Surrogate-model predictions

{"formula": "baddeleyite-type HfO2", "case": "complex of the Cr_i defect and the S_O substitutional defect at nearest-neighbour separation", "xc": "surrogate HSE06", "remark": "shallow levels aren't counted", "transition level above valence band (+1/0) [eV]": 3.65}